Surrogate-model predictions for possibly hypothetical materials (not first-principles results).

Formula & Theory & Remark & Result \\
\hline
R-3m KTbS2(10-14) on I4/mmm Dy2O2Te(103) & ML-r2SCAN+rVV10 with HSE06 band edges & 4f levels left out & E$_v$(KTbS$_2$) - E$_v$(Dy$_2$O$_2$Te) -1.4 eV \\
rhombohedral B(01$\bar{1}$2) covered by cubic Mg$_3$NF$_3$(100) & ML-r2SCAN+rVV10 with HSE06 band edges & - & E$_v$(Mg$_3$NF$_3$) - E$_v$(B) -3.1 eV \\
monoclinic B$_4$C(010) covered by NaCl-type NdN(100) & ML-r2SCAN+rVV10 with HSE06 band edges & 4f levels left out & E$_v$(NdN) - E$_v$(B$_4$C) 0.4 eV \\
orthorhombic Bi$_2$TeO$_5$(100) covered by NaCl-type NdN(100) & ML-r2SCAN+rVV10 with HSE06 band edges & 4f levels left out & E$_v$(NdN) - E$_v$(Bi$_2$TeO$_5$) 1.9 eV \\